Rough figures, taken from calculations and perturbed at random

Calculations on one Y atom in place of a host Zr atom paired with a vacancy left by a missing O atom at nearest-neighbour distance in monoclinic ZrO2 with approximate HSE06 (remark: at or just beyond a band edge in HSE06) yield a transition level above valence band (-1/-2) of 5.71 eV.